Surrogate-model predictions for known or invented materials.

## glassy GeSiS (atomic ratio Ge:Si:S = 35:21:44)
an ML model of a learned potential results
mass density (ρ): 2.76 g/cm^3

## glassy Al$_{18.5}$Mg$_{16.8}$La$_{6}$Si$_{1.7}$O$_{57}$
an ML model of a learned potential results
mass density (ρ): 3.56 g/cm^3

## glassy GeSiAsSe (atomic ratio Ge:Si:As:Se = 30:9:23:38)
an ML model of a learned potential results
mass density (ρ): 4.36 g/cm^3

## amorphous Al49Si44Sr7 oxynitride with 10% N
an ML model of a learned potential results
mass density (ρ): 2.78 g/cm^3

## glassy GeSiSe (atomic ratio Ge:Si:Se = 43:19:38)
an ML model of a learned potential results
mass density (ρ): 4.16 g/cm^3

## glassy Si$_{27.4}$Y$_{7.4}$Ti$_{2.2}$O$_{47.8}$N$_{15.1}$
an ML model of a learned potential results
mass density (ρ): 3.13 g/cm^3

## glassy Si$_{23.6}$Al$_{12}$Y$_{1.9}$O$_{51.2}$N$_{11.2}$
an ML model of a learned potential results
mass density (ρ): 2.72 g/cm^3

## glassy SiAsTeS (atomic ratio Si:As:Te:S = 4:27:16:53)
an ML model of a learned potential results
mass density (ρ): 3.37 g/cm^3

## glassy Al$_{27.6}$Si$_{14.2}$O$_{34.9}$N$_{23.3}$
an ML model of a learned potential results
mass density (ρ): 2.90 g/cm^3

## melt-quenched amorphous SiO2–La2O3 (96.4 mol% SiO2, 3.6 mol% La2O3)
an ML model of a learned potential results
mass density (ρ): 2.45 g/cm^3

## glassy AsSeS (atomic ratio As:Se:S = 9:28:63)
an ML model of a learned potential results
mass density (ρ): 2.79 g/cm^3

## glassy Si$_{28.3}$Ti$_{5.8}$O$_{61.3}$N$_{4.6}$
an ML model of a learned potential results
mass density (ρ): 2.39 g/cm^3

## glassy SiSbTeSe (atomic ratio Si:Sb:Te:Se = 5:12:68:15)
an ML model of a learned potential results
mass density (ρ): 5.48 g/cm^3

## amorphous As23Si13Ge11Se53
an ML model of a learned potential results
mass density (ρ): 3.82 g/cm^3

## glassy AsSbSe (atomic ratio As:Sb:Se = 30:7:63)
an ML model of a learned potential results
mass density (ρ): 4.41 g/cm^3

## glassy GaGeTeSe (atomic ratio Ga:Ge:Te:Se = 9:17:51:23)
an ML model of a learned potential results
mass density (ρ): 5.05 g/cm^3

## amorphous Sr46Al36Sb18 oxide
an ML model of a learned potential results
mass density (ρ): 3.96 g/cm^3

## glassy GaSiTeSe (atomic ratio Ga:Si:Te:Se = 11:38:39:12)
an ML model of a learned potential results
mass density (ρ): 4.13 g/cm^3

## glassy Al$_{25.4}$Mg$_{13.1}$La$_{2.5}$Si$_{1.3}$O$_{57.6}$
an ML model of a learned potential results
mass density (ρ): 3.18 g/cm^3

## amorphous Ge18Ga7S59Te16
an ML model of a learned potential results
mass density (ρ): 3.25 g/cm^3

## glassy Al$_{26.9}$Si$_{11.5}$O$_{57.9}$N$_{3.7}$
an ML model of a learned potential results
mass density (ρ): 2.75 g/cm^3

## glassy Al$_{20}$Si$_{14.9}$Ta$_{1.5}$O$_{63.6}$
an ML model of a learned potential results
mass density (ρ): 2.78 g/cm^3

## amorphous Si37La36Ti27 oxynitride with 31% N
an ML model of a learned potential results
mass density (ρ): 4.65 g/cm^3

## amorphous Si91Y9 oxynitride with 6% N
an ML model of a learned potential results
mass density (ρ): 2.49 g/cm^3